Estimates, from a fitted model

ML-estimated lattice parameter a [Å]
Ca2YTeO6 (Fm-3m), 7.7
rhombohedral VSbO₃ (R3̄c), 5.57
cubic YB (Pm3̄m), 3.47
tetragonal CeV₂Ge₁₀ (I4/mmm), 6.20
tetragonal BaAs₂Au₆ (P4/mmm), 5.11
InCd2I5 (I4/mcm), 8.1
tetragonal Ta₂Fe (I4/mcm), 5.84
tetragonal TbGe₂Pt₂ (I4/mmm), 4.28
rhombohedral Hf₆Pt₅.₆Al₁.₄ (R3̄m), 7.9
P3Ag3B2O12 (P-62m), 7.5
tetragonal KCo₀.₀₆As₂Fe₁.₉₄ (I4/mmm), 3.84
hexagonal Ta₀.₂₇Ti₀.₇₃B₂ (P6/mmm), 3.17
tetragonal BaCe₀.₀₅Pr₀.₉₅FeCuO₅.₁₅ (P4/mmm), 3.90
tetragonal sodium permanganate (I4₁/a), 5.39
cubic Ca₂CoVO₆ (Fm3̄m), 7.2
tetragonal Gd₄Ge₂O₇S₃ (I4₁/amd), 9.8
cubic La₀.₄Y₁.₆C₂.₉₃₁ (I4̄3d), 9.0
K2PbP2O8 (R-3m), 6.01
rhombohedral Er₄Cu₆Mo₉O₃₆ (R3c), 8.5
hexagonal CePtO₃ (P6₃/mmc), 5.85
tetragonal CaNiGe₃ (I4mm), 4.27
tetragonal Zn₀.₇₉Mg₂.₂₁P₂ (P4₂/nmc), 5.11
cubic TaNbSn₂ (Fm3̄m), 5.70
Zr5Sn3P (P63/mcm), 8.7
cubic Dy₃AlO (Pm3̄m), 4.73
tetragonal LaMn₂Si₂C (P4/mmm), 4.17
tetragonal I₂Cu (I4/mmm), 4.81
cubic Ba₀.₅₇Ca₀.₄₃ZrO₃ (Pm3̄m), 4.41
hexagonal Ca₃LuOs₂O₉ (P6₃/mmc), 7.1
tetragonal CaMo₀.₅₅W₀.₄₅O₄ (I4₁/a), 5.28
tetragonal CuFe₂Se₃I (I4̄), 6.9
hexagonal Ba₂CeYO₅ (P6₃/mmc), 6.15